1. Fm-3m NbN(100) on P63/mmc V2AlC(0001): ML-r2SCAN+rVV10 ΔΦ (film relative to the substrate) -1.76 eV
2. P63/mmc Co(10-10) on P63/mmc NiSb(10-10), fit 4: ML-r2SCAN+rVV10 ΔΦ (film relative to the substrate) 0.06 eV
3. LuS (100)/Ti2AlN (0001) stack, fit 3: ML-r2SCAN+rVV10 ΔΦ (film relative to the substrate) -2.48 eV
4. C2/m Hf2Te(100) on Pnma PtGe(001), fit 2: ML-r2SCAN+rVV10 ΔΦ (film relative to the substrate) -0.85 eV
5. Ag (111)/MgCu2 (100) stack, fit 3: ML-r2SCAN+rVV10 ΔΦ (film relative to the substrate) 0.24 eV
6. Pt (111)/YMg (110) stack: ML-r2SCAN+rVV10 ΔΦ (film relative to the substrate) 2.11 eV
7. SrPd2 (111)/Y2BiO2 (103) stack: ML-r2SCAN+rVV10 ΔΦ (film relative to the substrate) -0.91 eV
8. Im-3m Li(111) on P63/mmc Mg(0001): ML-r2SCAN+rVV10 ΔΦ (film relative to the substrate) -0.92 eV
9. TiSi2 (010) [Cmcm]/AlB2-type YSi2 (11-20) stack: ML-r2SCAN+rVV10 ΔΦ (film relative to the substrate) 0.16 eV
10. HfRu (110)/Ba2Nb5O9 (001) stack, fit 2: ML-r2SCAN+rVV10 ΔΦ (film relative to the substrate) 1.45 eV
11. V5Si3 (100)/V (100) stack: ML-r2SCAN+rVV10 ΔΦ (film relative to the substrate) 0.05 eV
12. NiB (010)/ThN (100) stack: ML-r2SCAN+rVV10 ΔΦ (film relative to the substrate) 2.82 eV